hexagonal titanium(10-10)/hexagonal copper aluminum oxide (10-10) stack; ML-r²SCAN+rVV10 with HSE06 band edges (remark: this method failed a lab check); electron barrier: 1.47 eV